Machine-learning estimates for real and hypothetical materials (not first-principles results)

When Mg3CrP4 in Pmn21 is calculated with ML-r2SCAN, the electron effective mass is 2.13 electron masses.
We ran ML-r2SCAN+U on SrBiMnFeO6 in P-1 (at 300 K) and found that its isotopically pure lattice thermal conductivity is 2.13 W/(m K).